* Ba9Cr2Si3Hg6O15 (P-3m1): ML-r²SCAN+rVV10 vibrational free energy (200 K) 23.4 meV/atom
* TmRu3C2 (P6/mmm): ML-DFT-r2SCAN elastic constant (C12) 177 GPa